Q: What does ML-r2SCAN+rVV10 give for the I-42d CuInS2(110)/Fd-3m ZrMo2(100) interface (remark: this method failed a lab check)?
A: The work of separation per unit area is 3.17 J/m².

Q: What does ML-r2SCAN+rVV10 give for the Pm-3m CuAu3(100)/Cmmm Nb5B6(010) interface (remark: this method failed a lab check)?
A: The work of separation per unit area is 4.05 J/m².

Task: estimate the ML-r2SCAN+rVV10 result for the P4/mmm CoPt(101)/P63/mmc MoS2(0001) interface (remark: this method failed a lab check).
Answer: work of separation per unit area 1.09 J/m²

Task: estimate the ML-r2SCAN+rVV10 result for the I4/mmm MoSi2(101)/P6/mmm TaB2(10-12) interface, lattice match 4 (remark: this method failed a lab check).
Answer: work of separation per unit area 3.58 J/m²

Q: What does ML-r2SCAN+rVV10 give for the Pm-3m TaIr3(110)/P63/mmc InAlO3(11-20) interface (remark: this method failed a lab check)?
A: The work of separation per unit area is 2.64 J/m².

Task: estimate the ML-r2SCAN+rVV10 result for the P6/mmm AlB2(0001)/P-3m1 Ta2C(0001) interface (remark: this method failed a lab check).
Answer: work of separation per unit area 5.78 J/m²

Q: What does ML-r2SCAN+rVV10 give for the I4/mmm Ba2ZrS4(001)/Pm-3m BaSnO3(100) interface (remark: this method failed a lab check)?
A: The work of separation per unit area is 1.32 J/m².

Task: estimate the ML-r2SCAN+rVV10 result for the Pm-3m NdHg(110)/Pbcn Rh2S3(100) interface (remark: this method failed a lab check).
Answer: work of separation per unit area 2.40 J/m²

Task: estimate the ML-r2SCAN+rVV10 result for P42/mnm TiO2(100) on Pnma BaI2(100) (remark: this method failed a lab check).
Answer: work of separation per unit area 0.49 J/m²

Task: estimate the ML-r2SCAN+rVV10 result for the R-3c GaF3(0001)/P63/mmc MoSe2(0001) interface (remark: this method failed a lab check).
Answer: work of separation per unit area 0.18 J/m²

Q: What does ML-r2SCAN+rVV10 give for the C2/c BiVO4(010)/F-43m SiGe(110) interface (remark: this method failed a lab check)?
A: The work of separation per unit area is 1.45 J/m².

Q: What does ML-r2SCAN+rVV10 give for P-4m2 AlGaAs2(100) [zincblende (110)] on P6/mmm AlB2(10-11) (remark: this method failed a lab check)?
A: The work of separation per unit area is 1.30 J/m².

Q: What does ML-r2SCAN+rVV10 give for the P-6m2 InSe(0001)/Fddd RuAl2(111) interface (remark: this method failed a lab check)?
A: The work of separation per unit area is 0.71 J/m².

Task: estimate the ML-r2SCAN+rVV10 result for Cmcm Pd3Te2(110) on F-43m CdTe(110) (remark: this method failed a lab check).
Answer: work of separation per unit area 0.88 J/m²

Q: What does ML-r2SCAN+rVV10 give for P-62m TaN(11-20) on Fd-3m La2Zr2O7(110) (remark: this method failed a lab check)?
A: The work of separation per unit area is 0.97 J/m².

Q: What does ML-r2SCAN+rVV10 give for the Pm-3m NbO(100)/Pnma SnSe(100) interface (remark: this method failed a lab check)?
A: The work of separation per unit area is 2.06 J/m².

Q: What does ML-r2SCAN+rVV10 give for the C2/m BaBiO3(10-1)/P42/nmc HfO2(100) interface, lattice match 2 (remark: this method failed a lab check)?
A: The work of separation per unit area is 1.80 J/m².

Q: What does ML-r2SCAN+rVV10 give for the Cmce Ga(100)/C2221 Y3TaO7(110) interface (remark: this method failed a lab check)?
A: The work of separation per unit area is 0.94 J/m².

Task: estimate the ML-r2SCAN+rVV10 result for P-3m1 Ag2F(01-11) on R-3m RbHoS2(10-14), fit 2 (remark: this method failed a lab check).
Answer: work of separation per unit area 1.04 J/m²

Q: What does ML-r2SCAN+rVV10 give for C2/m NbSb2(10-1) on Ibam SiS2(010) (remark: this method failed a lab check)?
A: The work of separation per unit area is 0.21 J/m².

Task: estimate the ML-r2SCAN+rVV10 result for the Fm-3m Pt(100)/I4/mmm NbGa3(001) interface, lattice match 3 (remark: this method failed a lab check).
Answer: work of separation per unit area 5.21 J/m²

Task: estimate the ML-r2SCAN+rVV10 result for the Pnma Ca2Si(100)/Fd-3m Si(100) interface (remark: this method failed a lab check).
Answer: work of separation per unit area 1.92 J/m²

Task: estimate the ML-r2SCAN+rVV10 result for the Pm-3m ScRh3(100)/Fm-3m Cu(100) interface, lattice match 4 (remark: this method failed a lab check).
Answer: work of separation per unit area 3.83 J/m²

Q: What does ML-r2SCAN+rVV10 give for the Fm-3m LaMg3(111)/P42/nmc ZrO2(101) interface (remark: this method failed a lab check)?
A: The work of separation per unit area is 1.35 J/m².